Within ML-HSE06 with spin–orbit coupling, GaAs/GaAs0.625P0.375 on AlAs0.66Sb0.34(110) (remark: this method failed a lab check) is found to have a hole barrier from the first layer into the second of 0.09 eV. the interface of AlSb with AlP₁₋ₓSbₓ (x = 0.6875), coherently strained to (001)-oriented InP was studied in ML-HSE06 with spin–orbit coupling (remark: this method failed a lab check), where its hole barrier from the first layer into the second equals 0.35 eV.